Calculated results with some random noise added

α-Al2O3, complex of a Ge atom occupying an Al site and a vacancy on the Al site / approximate HSE06 (remark: Ge_Al–v_Al can rearrange into a lower defect) / E_C − ε(-1/-2) 6.6 eV
HfO2 (Pca21), nearest-neighbour pair of a single O vacancy and a single N atom replacing O / approximate HSE06 (remark: the host may rearrange around N_O–v_O(+7); N_O–v_O(+7) may not be converged; N_O–v_O(+6) may not be converged; a level of N_O–v_O may be missing) / ε(+7/+6) measured down from the conduction band edge 5.45 eV
wurtzite GaN (P63mc), first-neighbour pair formed by the Zn_Ga substitutional defect and C occupying one Ga site / approximate HSE06 / fixed-charge binding energy for C_Ga(+1) + Zn_Ga(-1) → C_Ga–Zn_Ga(0) 0.56 eV
zinc-blende SiGe (F-43m), Si vacancy, an ordered alloy / approximate HSE06 / energy of the +1/0 transition above the valence band top -0.06 eV
diamond cubic Si, Se-on-Si substitution paired with the Cl_i defect at nearest-neighbour distance / approximate HSE06 / binding energy (Fermi level at the valence band's top) 0.28 eV